Rough figures, taken from calculations and perturbed at random

monoclinic HfO2 (P21/c), W at a site normally held by Hf paired with a single S atom replacing O at nearest-neighbour distance by approximate HSE06 (remark: S_O–W_Hf(+8) may not be converged; S_O–W_Hf(+6) may not be converged; the host may rearrange around S_O–W_Hf(+6); the host may rearrange around S_O–W_Hf(+8); a level of S_O–W_Hf may be missing) => +8/+6 level relative to the VBM 0.39 eV